Machine-learning estimates for materials that may not exist (not first-principles results):

With ML-r2SCAN, we obtain for Tl2Pd8S in No. 123 a plasma energy of 2.67 eV.